Surrogate-model predictions

P6/mmm LaZn5(10-10) on P63/mmc AuSn(10-10) | surrogate r2SCAN+rVV10 | interfacial work of separation 2.24 J/m^2
film of platinum diselenide (0001) on TmIn₃(111) | surrogate r2SCAN+rVV10 | interfacial work of separation 1.05 J/m^2
film of CaAg(001) on cobalt aluminide (110) | surrogate r2SCAN+rVV10 | interfacial work of separation 2.16 J/m^2
film of cobalt distannide (101) on copper gallium sulfide (110) | surrogate r2SCAN+rVV10 (remark: this method failed a lab check: work of separation) | interfacial work of separation 0.93 J/m^2
film of Co₂Al₉(001) on AgLaOS(102) | surrogate r2SCAN+rVV10 (remark: this method failed a lab check: work of separation) | interfacial work of separation 1.57 J/m^2
film of tetragonal lead titanate (100) on beryllium telluride (100) | surrogate r2SCAN+rVV10 | interfacial work of separation 2.01 J/m^2
film of NbRu(111) on potassium magnesium hydride (110) | surrogate r2SCAN+rVV10 (remark: this method failed a lab check: work of separation) | interfacial work of separation 2.19 J/m^2
film of aluminum(110) on pentatungsten trisilicide (110) | surrogate r2SCAN+rVV10 | interfacial work of separation 3.31 J/m^2
film of silver gallium sulfide (101) on lead sulfide (110) | surrogate r2SCAN+rVV10 | interfacial work of separation 0.76 J/m^2
film of SrTl(100) on tin dioxide (110) | surrogate r2SCAN+rVV10 (remark: this method failed a lab check: work of separation) | interfacial work of separation 2.5 J/m^2
film of nickel disilicide (110) on hexagonal carbon(0001) | surrogate r2SCAN+rVV10 | interfacial work of separation 0.35 J/m^2
film of hexagonal carbon(0001) on magnesium(0001) | surrogate r2SCAN+rVV10 | interfacial work of separation 0.2 J/m^2
P4/mmm CoPt(001) on Fm-3m PbSe(100) | surrogate r2SCAN+rVV10 (remark: this method failed a lab check: work of separation) | interfacial work of separation 2.03 J/m^2
film of Cu₃AsS₄(110) on barium zincate (0001) | surrogate r2SCAN+rVV10 | interfacial work of separation 0.94 J/m^2
P63/mmc Co(0001) on I4/mcm W2B(211) | surrogate r2SCAN+rVV10 | interfacial work of separation 5.13 J/m^2
film of MnIr(110) on barium zirconate (100) | surrogate r2SCAN+rVV10 (remark: this method failed a lab check: work of separation) | interfacial work of separation 1.64 J/m^2
film of NaHoS₂(101̄1) on CaPtO₃(110) | surrogate r2SCAN+rVV10 | interfacial work of separation 1.75 J/m^2
film of SRO(010) on cadmium(0001) | surrogate r2SCAN+rVV10 | interfacial work of separation 1.57 J/m^2
film of aluminum(111) on Sb₂Te₂Se(0001) | surrogate r2SCAN+rVV10 (remark: this method failed a lab check: work of separation) | interfacial work of separation 0.44 J/m^2
film of PmPo(100) on mercury polonide (110) | surrogate r2SCAN+rVV10 | interfacial work of separation 1.19 J/m^2
Fm-3m Ca(111) on Fm-3m Co2MnAl(110) | surrogate r2SCAN+rVV10 | interfacial work of separation 2.22 J/m^2
Im-3m Li(110) on Pnma MoGe2(100) | surrogate r2SCAN+rVV10 | interfacial work of separation 2.08 J/m^2
film of barium stannate (110) on sodium pentasulfide (110) | surrogate r2SCAN+rVV10 | interfacial work of separation 0.81 J/m^2
film of lead fluoride (110) on thorium tetrachloride (101) | surrogate r2SCAN+rVV10 | interfacial work of separation 0.57 J/m^2